crystal & symmetry & functional & E$_{vac}$ − E$_F$ [eV] \\
\hline
Ir$_3$SnV$_6$(111) surface & I4/mmm & ML-r2SCAN & 4.2 \\
Mg$_3$Sc$_9$O$_2$(02$\bar{2}$1) surface & P$\bar{3}$m1 & ML-r2SCAN & 3.5 \\